Surrogate-model predictions

{"formula": "monoclinic ZrO2", "case": "substitutional Te on the O site in the first coordination shell of Ta on the Zr sublattice", "xc": "surrogate HSE06", "fixed-charge binding energy (q = -1) [eV]": 0.73}
{"formula": "beta-Si3N4", "case": "La_Si-P_Si pair", "xc": "estimated HSE06", "complex binding energy for total charge +1 [eV]": 0.67}
{"formula": "tetragonal GeO2", "case": "Ga on Ge's site next to interstitial Be", "xc": "surrogate HSE06", "binding energy (Fermi level at the conduction band's bottom) [eV]": 1.08}
{"formula": "β-Ga2O3", "case": "nearest-neighbour configuration of the Si-on-O substitution and one Mn atom in an interstitial position", "xc": "estimated HSE06", "Fermi-level-dependent binding energy at mid-gap [eV]": -0.02}